Surrogate-model predictions

compound  space group  case  theory  remark  result
diamond cubic silicon  Fd-3m  V_Si–K_i pair  estimated HSE06 hybrid DFT  -  binding energy (positive if they attract) (Fermi level at the conduction band's bottom) 1.59 eV
monoclinic zirconia  P2_1/c  Al_Zr–Be_Zr pair  ML-predicted HSE06 hybrid DFT  shallow levels aren't counted  transition level above valence band (-1/-3) 1.91 eV
4H-silicon carbide  -  Sc_Si–Zn_Si pair  surrogate HSE06 hybrid DFT  -  binding energy (positive if they attract) (Fermi level at the conduction band's bottom) -0.9 eV
diamond (carbon)  -  Mg_C–Cu_i pair  ML-HSE06 hybrid DFT  shallow levels aren't counted  transition level above valence band (0/-1) 2.34 eV
wurtzite zinc oxide  P6_3mc  Si_O–Fe_i pair  ML-estimated HSE06 hybrid DFT  shallow levels aren't counted  transition level above valence band (+1/0) 2.53 eV
CaF2 (calcium fluoride)  Fm-3m  Zr_Ca–Co_i pair  estimated HSE06 hybrid DFT  -  binding energy (positive if they attract) (Zr_Ca(-1) + Co_i(-1) → Zr_Ca–Co_i(-2)) 0.8 eV
ZrSiO4 (zirconium silicate)  I4_1/amd  C_O–Nb_Si pair  estimated HSE06 hybrid DFT  shallow levels aren't counted  transition level above valence band (+1/0) 2.98 eV
corundum (alumina)  -  Ge_Al–Co_i pair  ML-predicted HSE06 hybrid DFT  -  binding energy (positive if they attract) (Ge_Al(+1) + Co_i(+1) → Ge_Al–Co_i(+2)) -0.36 eV
zinc blende SiGe  F-43m  defect pair of a vanadium substitutional on Si and a Ge vacancy, an ordered alloy  ML-estimated HSE06 hybrid DFT  -  binding energy (positive if they attract) (Fermi level at mid-gap) 1.56 eV
monoclinic hafnium oxide  P2_1/c  N_O–V_O pair  ML-predicted HSE06 hybrid DFT  shallow levels aren't counted  transition level above valence band (+6/+4) 0.9 eV
alpha-quartz SiO2  P3221  Sc on Si's site next to interstitial K  ML-HSE06 hybrid DFT  -  binding energy (positive if they attract) (Sc_Si(-1) + K_i(-1) → Sc_Si–K_i(-2)) -0.11 eV
beta-silicon nitride  P6_3/m  C_N–C_Si pair  ML-estimated HSE06 hybrid DFT  -  binding energy (positive if they attract) (between neutral defects) 1.45 eV
zircon-type hafnium silicate  -  Nb_Si–Ti_Si pair  ML-estimated HSE06 hybrid DFT  shallow levels aren't counted  transition level above valence band (+1/0) 4.38 eV
hexagonal germanium dioxide  -  F_O–Co_i pair  estimated HSE06 hybrid DFT  -  binding energy (positive if they attract) (F_O(-1) + Co_i(+1) → F_O–Co_i(0)) 1.72 eV
alpha-germanium  -  In_Ge–Zn_Ge pair  surrogate HSE06 hybrid DFT  -  binding energy (positive if they attract) (Fermi level at mid-gap) -0.64 eV
bixbyite scandium oxide  -  S_i migration, -2 charge state  ML-estimated r2SCAN meta-GGA  -  migration barrier 1.85 eV
wurtzite gallium nitride  -  Mo_Ga–N_i pair  ML-HSE06 hybrid DFT  shallow levels aren't counted  transition level above valence band (+1/0) 2.13 eV
hexagonal boron nitride  -  pair made of a zinc-for-boron substitution and copper in an interstitial position  estimated HSE06 hybrid DFT  -  binding energy (positive if they attract) (Zn_B(-1) + Cu_i(+1) → Zn_B–Cu_i(0)) 1.9 eV
HfZrO4 (HZO)  Pc  Be_Zr–Ta_Hf pair, an ordered alloy  surrogate HSE06 hybrid DFT  -  binding energy (positive if they attract) (Be_Zr(-2) + Ta_Hf(0) → Be_Zr–Ta_Hf(-2)) 0.21 eV
bixbyite indium oxide  Ia-3  W_In–K_i pair  surrogate HSE06 hybrid DFT  -  binding energy (positive if they attract) (W_In(+3) + K_i(+1) + 2 e⁻ → W_In–K_i(+2)) -0.58 eV
hexagonal lanthanum oxide  -  Co_i migration, +2 charge state  ML-r2SCAN meta-GGA  -  migration barrier 0.94 eV
anatase titanium dioxide  -  Br_O–Cr_i pair  ML-predicted HSE06 hybrid DFT  -  binding energy (positive if they attract) (between neutral defects) 0.09 eV
MgO  Fm-3m  P on O's site next to a vacancy of O  ML-estimated HSE06 hybrid DFT  -  binding energy (positive if they attract) (Fermi level at the valence band's top) -2.24 eV
sinoite (disilicon dinitride oxide)  -  Cl_N–V_O pair  ML-estimated HSE06 hybrid DFT  shallow levels aren't counted  transition level above valence band (+1/0) 3.48 eV
2H-molybdenum disulfide  -  La_Mo–Zn_Mo pair  ML-predicted HSE06 hybrid DFT  -  binding energy (positive if they attract) (Fermi level at the valence band's top) 1.26 eV
zinc blende indium phosphide  F-43m  Se_P–Cu_i pair  ML-estimated HSE06 hybrid DFT  -  binding energy (positive if they attract) (Se_P(+1) + Cu_i(+1) + 2 e⁻ → Se_P–Cu_i(0)) -0.37 eV
InGaZnO4  P2/m  Ba on Zn's site next to Si on O's site, an ordered alloy  ML-HSE06 hybrid DFT  -  binding energy (positive if they attract) (Fermi level at the conduction band's bottom) 0.04 eV